Surrogate-model predictions

estimated r2SCAN gives Ta on interstitial sites with charge +5 in orthorhombic YF3 an energy barrier for diffusion (excluding formation) of 2.4 eV.
surrogate r2SCAN predicts that N_Si–V_Si pair in the -2 charge state in SiC (3C) has a migration energy of 5.34 eV.
estimated HSE06 predicts that the +1 state of Fe_int in ZnSe (F-43m) (zinc-blende) has a long-range migration barrier of 0.34 eV.
surrogate r2SCAN predicts that vacancy-assisted Re on Hf sites (with V_Hf) carrying total charge -1 in polar orthorhombic HfO2 has an activation energy for migration of 3.03 eV.